Estimated by a model fitted to DFT

According to ML-estimated HSE, Li on Ga's site next to interstitial O in β-Ga2O3 [C2/m] (remark: shallow levels aren't counted) has a transition level above valence band (0/-1) of 1.85 eV.

At the ML-estimated HSE level, the chlorine–gallium complex (Clᵢ–Ga_Al) in wurtzite AlN [P6₃mc] (remark: shallow levels aren't counted) shows a transition level above valence band (0/-1) of 3.21 eV.